Surrogate-model predictions

Q: What does estimated HSE06 hybrid DFT give for P on C's site next to Pd on C's site in 3C-SiC (F-43m)?
A: The pair binding energy (EF at the VBM, isolated defects minus complex) is -0.78 eV.

Q: What does ML-HSE06 hybrid DFT give for the Be-Lu pair (Be_Hf–Lu_Hf) in m-hafnium(IV) oxide?
A: The pair binding energy (neutral defects, isolated defects minus complex) is 1.33 eV.